Task: estimate the ML-r2SCAN meta-GGA result for W4Pd15Cu5 (Cmmm, #65).
Answer: reflectance at the dip minimum 60 %

Task: estimate the ML-r2SCAN+rVV10 result for CuMg2GeTe4 (I4mm).
Answer: reflectance at the dip minimum 27 %